Surrogate-model predictions

Crystal  Theory  Remark  Work per unit area to separate the interface into two free surfaces [J/m^2]
P63/mmc Os(10-11) on Pnma GdScO3(110)  ML-r2SCAN+rVV10  this method failed a lab check: work of separation  1.9
Fm-3m LaMg3(100) on P63/mmc PtSn(10-10)  ML-r2SCAN+rVV10  -  2.2
bcc W(110) on top of IrP3(110)  ML-r2SCAN+rVV10  this method failed a lab check: work of separation  3.6
NaO(0001) on top of HfS2(0001)  ML-r2SCAN+rVV10  -  0.6
YSi(111) on top of RuAl(100)  ML-r2SCAN+rVV10  -  5.1
Ta3S2(010) on top of rhombohedral GeTe(11-20)  ML-r2SCAN+rVV10  this method failed a lab check: work of separation  0.5
Cmcm Hf3AlN(001) on P63/mmc Pt2B(0001)  ML-r2SCAN+rVV10  -  4.5
TaRu(111) on top of PrMg(110)  ML-r2SCAN+rVV10  -  3.3